Rough figures, taken from calculations and perturbed at random

Crystal & Symmetry & Case & Theory & Remark & Result \\
\hline
monoclinic HfO$_{2}$ & - & Nb-for-Hf substitution neighboring a S-for-O substitution & approximate HSE & some electrons of Nb_Hf–S_O(-2) may be the host's own; a level of Nb_Hf–S_O may be missing & (−1/−2) double acceptor level above the valence band 5.76 eV \\
4H-SiC & P6$_{3}$mc, hexagonal & B-for-C substitution neighboring a S-for-C substitution & approximate HSE & - & association energy (positive if bound) for E$_{F}$ at midgap 0.82 eV \\
diamond cubic Si & Fd-3m & Bi on Si's site next to N on Si's site & approximate HSE & - & association energy (positive if bound) for neutral pair from neutral constituents 1.88 eV \\
monoclinic Ga$_{2}$O$_{3}$ & - & Be-for-Ga substitution neighboring a Ca-for-Ga substitution & approximate HSE & - & association energy (positive if bound) for (Be$_{\mathrm{Ga}}$–Ca$_{\mathrm{Ga}}$)$^{×}$ from Be$_{\mathrm{Ga}}^{×}$ + Ca$_{\mathrm{Ga}}^{×}$ 1.13 eV \\